Within ML-r2SCAN, the (001) surface of SmCuS2 (space group P21/c) (from the bulk band edges) (remark: 4f levels left out) is found to have an ionization potential of 5.18 eV.

Within ML-HSE06, Ni5O12SrW2 (space group R3) (remark: without LO-TO splitting) is found to have a highest optical phonon frequency at Γ of 871 1/cm.